Machine-learning estimates, not calculations

{"compound": "Hf0.5Zr0.5O2 in hafnia's polar orthorhombic form, with Hf and Zr in alternate (001) planes", "system": "Ta replacing a Zr atom beside Be in place of one Hf atom", "method": "ML-estimated HSE06", "binding energy (positive if they attract) (between neutral defects) [eV]": 3.98}
{"compound": "4H-SiC", "system": "Ga on C's site next to Sc on Si's site", "method": "estimated HSE06", "binding energy of the neutral pair [eV]": 1.26}
{"compound": "2H-MoS2", "system": "N_S-Si_Mo complex", "method": "surrogate HSE06", "binding energy (positive if they attract) (N_S(-1) + Si_Mo(-2) → N_S–Si_Mo(-3)) [eV]": -0.83}
{"compound": "monoclinic HfO2", "system": "Hf_O substitution next to a Li interstitial", "method": "ML-HSE06", "binding energy in the neutral charge state [eV]": 1.39}